TiCoAs (space group No. 62), v_{Co}^{0}, Co-rich; ML-r2SCAN meta-GGA; E_f (unrelaxed): 0.78 eV
Ca6Cu2Sn7 (space group No. 12); ML-r2SCAN meta-GGA; C44: 31.8 GPa